These calculated values have been blurred a little, so none is exact.

According to approximate hybrid DFT (HSE06), the transition level ε(-1/-2) measured down from the CBM for the V_Ga-Hf_In associate in IGZO (P2/m, an ordered alloy) (remark: Hf_In–v_Ga can rearrange into a lower defect) equals about 1.9 eV.
The approximate DFT (r2SCAN) unrelaxed work of adhesion for a-ZrO2 with a trichromium silicide overlayer (remark: a learned potential made the glass) is 1.72 J/m2.
Method: approximate hybrid DFT (HSE06); property: migration energy along [1 0 0]; structure: migration of the B interstitial in polar orthorhombic hafnium oxide (q = -1); value: 1.2 eV.
Approximate DFT (r2SCAN) energy barrier for three-dimensional migration for Mo migration by the vacancy mechanism in Ni (Fm-3m, fcc, on Ni's site, paired with a vacancy of Ni): about 1.43 eV.
In the case of Li as an interstitial at the interface of Ge on Si0.25Ge0.75(001) (0.79×10¹⁴ per cm²) (remark: the alloy is an ordered stand-in), the segregation energy E_seg from the Si0.25Ge0.75 interior from approximate DFT (r2SCAN) is about 0.02 eV.
